| crystal | method | free energy of grain boundary segregation [eV] |
|---|---|---|
| Pd-doped Au at 600 K | ML-r²SCAN | -0.06 |
| Y-doped Ta at 500 K | ML-r²SCAN | -0.97 |
| P-doped Ti at 800 K | ML-r²SCAN | -0.66 |
| Mg-doped Al at 450 K | ML-r²SCAN | -0.34 |
| La-doped Al at 700 K | ML-r²SCAN | -1.80 |
| Sb-doped Rh at 400 K | ML-r²SCAN | -0.72 |
| Zn in Co at 600 K | ML-r²SCAN | -0.15 |
| Zr-doped Ti at 850 K | ML-r²SCAN | -0.16 |